ML-r2SCAN gives a tetragonal Ga1 Hg2 O5(211) slab (No. 140) a surface energy of 0.4 J/m2. ML-r²SCAN+rVV10 gives tetragonal Fe5 Ni2 Pt4 Ta1 (No. 119) a bulk modulus of 220 GPa. ML-r²SCAN and HSE06 predicts that Ca2As2BrO4F (P21/m) has a static permittivity of 9. ML-r²SCAN+rVV10 gives non-crystalline Ga0.5Zn0.27Sn0.23O1.48 (remark: a learned potential made the glass) a Young's modulus of 115 GPa. ML-r2SCAN gives orthorhombic B1 I1 N2 Sr2 (No. 62) a mean electron mass of 0.4 m_e. ML-r2SCAN predicts that monoclinic Fe3 Mn3 Ni2 Zr4 (No. 12) has a bulk modulus of 124 GPa. ML-r2SCAN predicts that monoclinic C4 I5 K4 Pt2 Rb5 (No. 12) has an electronic permittivity by r2SCAN of 3.8. ML-r²SCAN, quasi-harmonic to first order gives Ca5LuGe3 (Imm2) a mean linear thermal expansion at 300 K by r2SCAN of 15 10⁻⁶/K. ML-r2SCAN gives rhombohedral Ba1 Co2 La2 O7 (No. 155) (remark: without LO-TO splitting) a top optical phonon of 689 cm-1. ML-r2SCAN predicts that PtSe2O5 (C2/c) has an electronic permittivity by r2SCAN of 4.4. ML-HSE06 gives Ge_P in tetragonal zinc silicon diphosphide (No. 122) (remark: further charges may be stable) a transition level above valence band (0/-1) of 0.8 eV. ML-r²SCAN+rVV10 with HSE06 band edges gives MgWO4(010) [P2/c] with a SrNb4O6(001) [P4/mmm] overlayer (remark: this method failed a lab check) an electron barrier of 0.3 eV. ML-HSE06 predicts that an orthorhombic Ag2 Ba1 S2 Se2 Si1(010) slab (No. 42) (from the bulk band edges) has an ionization energy of 5.4 eV. ML-r2SCAN gives amorphous Al56Ta44 oxide (remark: a learned potential made the glass) a static dielectric constant of 12. ML-r2SCAN gives Au alloyed with O (T = 700 K) a free energy of segregation to grain boundaries of -0.4 eV. ML-r2SCAN gives the (101) surface of NbV5Ru4 (P4/mmm) a work function of 4.1 eV. ML-r²SCAN+U and HSE06 gives trigonal Al3 Ba3 Ge2 Nb1 O14 (No. 150) an electronic permittivity of 3.2. ML-r2SCAN gives a dilute Sc impurity in cubic manganese metal (No. 225) a heat of solution from its element of 0.1 eV. ML-r²SCAN with HSE06 band edges gives C on O's site in La2Pd2O5 (P42/m) (remark: further charges may be stable) a transition level above valence band (0/-1) of 1.9 eV. ML-r²SCAN+rVV10 gives tetragonal Al2 Mn1 O7 Sb2 (No. 113) an energy of formation of -2.3 eV/atom. an ML model of the study of adsorption in HSE06 (starting from r²SCAN's structures) predicts that an orthorhombic Sc2 Sn5(001) slab (No. 59) has an adsorption energy of H by HSE06 of 0.1 eV. ML-r²SCAN+rVV10 with HSE06 band edges gives 1L-WSSe (Se side down) supported on Mo(111) (remark: this method failed a lab check) an electron barrier of 0.8 eV. ML-r²SCAN+rVV10 predicts that trigonal Nb2 S2 Se4 Ta1 (No. 156) has an energy of formation of -1.0 eV/atom. ML-r2SCAN predicts that the (001) surface of Zr3Co2Ga3 (C2/m) has a work function of 4.1 eV.